Surrogate-model predictions

ML-r2SCAN+rVV10 predicts that a cubic Rb2S (110)/tetragonal NiF2 (100) stack has a W_sep of 0.72 J m-2.